Machine-learning estimates for materials that may not exist (not first-principles results):

Y4GeTeS2 in P2/m; ML-DFT-r2SCAN; energy of formation: -1.83 eV per atom
NbMg6Hg in P4/mmm; ML-DFT-r2SCAN; energy of formation: 0.01 eV per atom
trigonal Mg2BaP2 in P-3m1; ML-r2SCAN+rVV10; energy of formation: -1.13 eV per atom
trigonal ZrTaZnCo4Pd in P3m1; ML-DFT-r2SCAN; energy of formation: -0.19 eV per atom
cubic Ni9S8 in Fm-3m; ML-DFT-r2SCAN; energy of formation: -0.44 eV per atom
K5SiS4(SH) in C2/m; ML-DFT-r2SCAN; energy of formation: -1.25 eV per atom
YIn2Rh in Cmcm; ML-DFT-r2SCAN; energy of formation: -0.70 eV per atom
tetragonal Y2CoAl8 in I41/acd; ML-DFT-r2SCAN; energy of formation: -0.45 eV per atom
tetragonal BiTa2N6 in P42/mnm; ML-DFT-HSE06; energy of formation: -0.23 eV per atom
triclinic Ti2GeN4 in P1; ML-r2SCAN+rVV10; energy of formation: -1.13 eV per atom
rhombohedral Er2Ga17 in R-3m; ML-DFT-r2SCAN; energy of formation: -0.15 eV per atom
Rh4Zr3Te4 in I-42m; ML-DFT-r2SCAN; energy of formation: -0.96 eV per atom